Compound & Symmetry & System & Method & Remark & Result \\
\hline
P42/mnm MoO2(100) on R-3m KLaO2(10-14) & - & - & ML-r2SCAN+rVV10 & this method failed a lab check & work of separation 0.51 J/m² \\
(111) La$_{2}$CuAl$_{2}$ surface & C2/c, no. 15 & - & ML-r²SCAN & - & surface energy 0.97 J/m2 \\
Fm$\bar{3}$m KCl(110) deposited on P2$_{1}$/c SrBiO$_{3}$(011) & - & - & ML-r2SCAN+rVV10 with HSE06 band edges & - & valence offset (film less substrate) -2.81 eV \\
AlMg & Pm-3m & - & ML-r²SCAN & - & phonon-limited resistivity at 300 K 4.26 μΩ cm \\
C$_{20}$H$_{14}$Cl$_{2}$ & P2$_{1}$/c, no. 14 & - & ML-HSE06 & - & predicted band gap 3.33 eV \\
Sr$_{3}$Mn$_{2}$Cr$_{2}$Co$_{3}$F$_{20}$ & C2, no. 5 & - & ML-r2SCAN+U & - & hole mass 33 m_e \\
two-layer Mg$_{3}$Ge$_{4}$O$_{10}$(OH)$_{2}$ & - & - & ML-r2SCAN+rVV10 & this method failed a lab check & work of separation 0.316 J/m² \\
K$_{5}$AgP$_{2}$ & P6$_{3}$/mmc, no. 194 & - & ML-r²SCAN & - & bulk modulus 19.1 GPa \\
SrSn$_{2}$O$_{3}$ & P3m1, no. 156 & - & ML-r2SCAN+rVV10 & - & mean electron mass 0.57 m_e \\
(131) Ni$_{3}$Be$_{2}$Si$_{3}$ surface & Cmcm, no. 63 & - & ML-r²SCAN & - & work function 4.84 eV \\
CuTi$_{2}$Ga$_{5}$ & I4/mmm, no. 139 & Cu and Ti on each other's sites, charge: 0 & ML-r²SCAN & - & energy to exchange two nearby atoms 1.10 eV \\
InAlAs (25% In)–Al$_{0.3125}$Ga$_{0.6875}$As$_{0.625}$Sb$_{0.375}$ heterointerface on Si$_{0.75}$Ge$_{0.25}$(001) & - & - & ML-HSE06+SOC & this method failed a lab check & hole barrier from the first layer into the second -0.74 eV \\
Pb$_{3}$Au gate electrode on a-SiO$_{2}$ & - & - & ML-r²SCAN & a learned potential made the glass; this method failed a lab check & effective work function 3.86 eV \\
HoMgCu & Pnma, no. 62 & - & ML-PBEsol & - & phonon-limited resistivity at 300 K 33.4 μΩ cm \\
amorphous W50Zr41Ti9 oxide & - & - & ML-r2SCAN with HSE06's shift & a learned potential made the glass; this method failed a lab check & predicted Tauc gap 4.15 eV \\
Pr8YGa & P4/mmm & (212) surface & ML-r²SCAN & - & adsorption energy of H by r2SCAN -1.04 eV \\
CdInSbS$_{4}$ & I$\bar{4}$, no. 82 & - & ML-r²SCAN & - & shear modulus 10.5 GPa \\
AgMnO$_{4}$ (silver(I) permanganate) & I4$_{1}$/a, no. 88 & - & ML-r²SCAN & - & electronic permittivity 7.83 \\
(110) LiBiGeS$_{4}$ surface & P4/nnc, no. 126 & - & ML-r2SCAN+rVV10 & - & surface energy 0.32 J/m2 \\
Rb$_{2}$SrCeS$_{4}$ & Imma, no. 74 & - & ML-HSE06 & - & predicted band gap 2.14 eV \\
SrTa4CrN3 & C2/m & (001) surface & ML-r²SCAN & - & work function 2.35 eV \\
amorphous SiO$_{2}$/HfO$_{2}$ interface modified by an oxide layer of 75 at.% Sc and 25 at.% In on a cation basis & - & - & ML-r²SCAN & a learned potential made the glass; this method failed a lab check; the HfO2 is largely crystalline & threshold shift -0.115 V \\
amorphous 38.1Ta$_{2}$O$_{5}$-50.7ZrO$_{2}$-11.2Y$_{2}$O$_{3}$ (mol%) & - & - & ML-r2SCAN+rVV10 & a learned potential made the glass & density 6.85 g/cm³ \\
ML α-In$_{2}$Se$_{3}$ (tetrahedral In down)/Co(0001) & - & - & ML-r2SCAN+rVV10 & - & unrelaxed work of separation 2.00 J/m² \\
a-Si$_{0.75}$Al$_{0.25}$O$_{0.88}$N$_{0.664}$ & - & - & ML-r2SCAN with HSE06's shift & a learned potential made the glass; this method failed a lab check & predicted Tauc gap 5.33 eV \\
Y$_{7}$GaS$_{5}$ & P$\bar{1}$, no. 2 & - & ML-r²SCAN & - & predicted band gap 0.00 eV \\
FeAs$_{5}$O$_{12}$ & P1, no. 1 & - & ML-HSE06 & - & predicted band gap 3.40 eV \\
Rh(001) on Zr-ended CaZrO3(010) (orthorhombic perovskite structure) & - & - & ML-r2SCAN+rVV10 & this method failed a lab check & work of separation 1.82 J/m² \\
AgFeO$_{2}$ (silver iron oxide) & R$\bar{3}$m, no. 166 & (0001) slab & ML-r²SCAN & - & surface energy 1.14 J/m2 \\
KNaBaSrNi$_{6}$Si$_{6}$ & Pmm2, no. 25 & - & ML-r²SCAN & - & energy of formation -0.47 eV/atom \\
AlSb (aluminium antimonide) & - & - & ML-r2SCAN+rVV10 & without LO-TO splitting & top optical phonon 318 cm-1 \\
Al2IrC2 & I4/mmm & (103) surface & ML-RPBE & - & adsorption energy of OH by RPBE -0.90 eV \\